These calculated values have been blurred a little, so none is exact

With approximate HSE06, we obtain for a nearest-neighbor pair of Ti substituting for Hf and a N atom occupying an O site in hafnon, HfSiO4 a stabilization energy of the pair in N_O(0) + Ti_Hf(0) → N_O–Ti_Hf(0) of 0.33 eV.
With approximate HSE06, we obtain for Al on Si's site next to a vacancy of Si in 3C-SiC (F-43m) (remark: Al_Si–v_Si(0) can rearrange into a lower defect; Al_Si–v_Si can rearrange into a lower defect; Al_Si(0) may not be converged; v_Si can rearrange into a lower defect) a binding energy (positive if they attract) (between neutral defects) of 0.68 eV.
With approximate HSE06, we obtain for Lu on Hf's site next to Sn on Hf's site in monoclinic HfO2 a location of ε(-1/-3) above the valence band edge of 4.44 eV.
With approximate HSE06, we obtain for a single O atom replacing N and a vacancy left by a missing B atom on neighbouring sites in BN (F-43m) a defect-pair binding energy for O_N(+1) + v_B(-1) → O_N–v_B(0) of 3.14 eV.
With approximate HSE06, we obtain for the +2 state of diffusing Mo interstitials in garnet Y3Al5O12 (unpaired electrons: 2) a long-range migration barrier (in all three dimensions) of 1.36 eV.
With approximate r2SCAN, we obtain for N migration by the interstitial mechanism in Al2O3 (C2/m) (θ-phase, charge -1) a migration barrier (along [0 1 0]) of 0.86 eV.
Calculations on one N atom in place of a host O atom paired with the Ga monovacancy at nearest-neighbour distance in β-Ga2O3 with approximate HSE06 (remark: N_O–v_Ga can rearrange into a lower defect; v_Ga(+2) can rearrange into a lower defect; the host may rearrange around v_Ga(+2); v_Ga can rearrange into a lower defect) yield a Fermi-level-dependent binding energy at the host's own trapped hole's level of 6.43 eV.
With approximate HSE06, we obtain for Sb on Ge's site next to Si on Ge's site in rutile GeO2 a binding energy with the Fermi level at the conduction band's bottom of 0.1 eV.
With approximate HSE06, we obtain for Sn on Si's site next to interstitial N in diamond cubic Si an energy released by the reaction Sn_Si(0) + N_i(+1) → Sn_Si–N_i(+1) of 0.54 eV.
Calculations on Ge on Al's site next to a vacancy of Al in wurtzite AlN (P63mc) with approximate HSE06 yield a transition level above valence band (-1/-2) of 2.25 eV.
With approximate r2SCAN, we obtain for Sn in interstitial configuration, q = +4 in GaN (wurtzite) (remark: In r2SCAN a form with the displaced host atom further from the guest, or the host further rearranged, lies up to 0.5 eV below the lowest compact form) a migration barrier (within the (0 0 1) plane) of 2.25 eV.
Calculations on the F_O-W_Hf pair in Hf0.5Zr0.5O2 in hafnia's polar orthorhombic form, with Hf and Zr in alternate (001) planes with approximate HSE06 yield a thermodynamic 0/-1 level above the valence band of 4.69 eV.